None of the values below was calculated or measured; each is a machine-learned estimate of what the named method would yield. Some random noise has been added.

With exchange and correlation described by ML-r²SCAN, the film-substrate work of separation (including relaxation, with the impurity remaining on the surface where it is more stable) for a layer of Mo(110) on a substrate of Ru-terminated RuSi(111) (caesium chloride type) with oxygen at an areal density of 6.8 nm^-2 sandwiched between them (remark: not checked against measurements) is about 1.87 J m-2.
For a system consisting of 1L-MoS2 containing a vacancy on the Mo sublattice and the arsenic-on-S substitution as nearest neighbours, the ML-HSE06 binding energy (energy released when two neutral defects form a neutral pair) is 1.6 eV.
Our ML-r²SCAN+rVV10 estimate of the work of adhesion (energy per area to part the interface into relaxed surfaces, leaving the impurity where the energy is lower) for Ag(001) on TaN(10-10) (tungsten carbide structure) with 6.5 hydrogen atoms per square nanometre between them (remark: this method has passed no lab check, and failed one on pairs that react) is about 0.95 J m-2.
Based on ML-r²SCAN, the interfacial segregation energy for substitutional tellurium on the Si site located at the Si(111)/Y3Ge5 boundary (remark: an idealized interface) is estimated at -0.9 eV.
In the case of substitutional boron at the plane of contact between BaSi6 and Si(001) (remark: an idealized interface), the segregation energy from ML-r²SCAN is about -0.34 eV.
For a complex of a Cd dopant on a Ga site and a S dopant on a N site in gallium nitride, the ML-HSE06 binding energy (positive if they attract) (between neutral defects) is 3.53 eV.
Note on a layer of Na(110) on a substrate of TaN(001) (rock salt structure) with phosphorus at a coverage of 0.67 ML sandwiched between them (remark: not checked against measurements): interfacial work of separation (both surfaces relaxed, impurity retained by the one that binds it more strongly) with ML-r²SCAN is 0.4 J m-2.
Here the bulk-to-interface transfer energy (dopant energy at the best interface site minus that in the semiconductor) for an extra aluminum atom between lattice sites at the boundary between Si(001) and a film of amorphous Zr0.7La0.3O1.85 (remark: an idealized interface; a learned potential made the glass) is given by ML-r²SCAN as -3.3 eV.
Density functional theory with ML-HSE06 puts the binding energy (positive if they attract) (between neutral defects) for the complex formed by a lanthanum-for-hafnium substitution and an antimony-for-oxygen substitution in monoclinic ordered Hf<sub>0.5</sub>Zr<sub>0.5</sub>O<sub>2</sub> (Pc, #7, ordered alloy structure) at 1.77 eV.
The ML-r²SCAN prediction for the relaxed separation work (lower of the values for leaving the impurity on the film or on the substrate) of TiN(001) on TiB(210) (FeB type) with 8.9e14 chlorine atoms per square centimetre where the two meet (remark: not checked against measurements) is 0.50 J m-2.
[ML-r²SCAN] The interface segregation energy (referenced to the dopant inside the semiconductor, negative if the best interface site attracts it) for zinc on a host lattice site placed at the Yb (fcc)-on-Ge(110) interface (remark: an idealized interface) is -1.01 eV.
Within the ML-HSE06 approximation, the binding energy (positive if they attract) (between neutral defects) for the N-Sc pair (N_Se–Sc_Zn) in zincblende zinc selenide takes the value 3.3 eV.
The ML-HSE06 data give the interstitial-to-cluster binding energy for the H_i defect held at a vacancy whose nearest neighbours include four Be in diamond-cubic germanium (Fd$\bar{3}$m) (remark: all defects neutral) as 1.76 eV.
